ML estimates for known or invented materials.

We ran ML-r²SCAN on La₂Mg₄AlPd₂Pt in I4mm and found that its bare plasma frequency ωpl is 4.12 eV.
When Hf₃Sn₂PtSe₁₂ in Pmc2₁ is calculated with ML-r²SCAN+rVV10, the bare plasma frequency ωpl is 0.61 eV.
We ran ML-r²SCAN on Sr₇Fe₂S₂ in Imm2 and found that its bare plasma frequency ωpl is 1.11 eV.
When CaCu₂As₂ in Cm is calculated with ML-r²SCAN, the bare plasma frequency ωpl is 3.55 eV.
We ran ML-r²SCAN on Mn₅Si in Cmmm and found that its bare plasma frequency ωpl is 3.45 eV.
When Mg₂Ag₇Zn₂ in Imm2 is calculated with ML-r²SCAN, the bare plasma frequency ωpl is 6.83 eV.
We ran ML-r²SCAN on HfPt12Sn3 in P4/mmm and found that its bare plasma frequency ωpl is 1.93 eV.
We ran ML-r²SCAN on Zr₂FeB₂ in P4/mbm and found that its bare plasma frequency ωpl is 2.56 eV.
When La₁₂SiIn₃ in P4/mmm is calculated with ML-r²SCAN, the bare plasma frequency ωpl is 2.94 eV.
We ran ML-r²SCAN+rVV10 on Y₂Po in I4₁/amd and found that its bare plasma frequency ωpl is 2.52 eV.
When Hf2ReB2 in P4/mbm is calculated with ML-r²SCAN, from the Fermi surface, the average unscreened plasma frequency is 4.00 eV.
We ran ML-r²SCAN on La₄RuIr in Cmmm and found that its bare plasma frequency ωpl is 3.03 eV.
When Sr₅Ca₂La₄Sn₂ in Cmmm is calculated with ML-r²SCAN, the bare plasma frequency ωpl is 1.50 eV.
We ran ML-r²SCAN on Ba₈Sr₂HfZrIr₂ in Cmmm and found that its bare plasma frequency ωpl is 1.64 eV.
We ran ML-r²SCAN on CaPd3B in R3m and found that its bare plasma frequency ωpl is 4.05 eV.
When HfMg₈Al₂V in P-3m1 is calculated with ML-r²SCAN, the bare plasma frequency ωpl is 3.27 eV.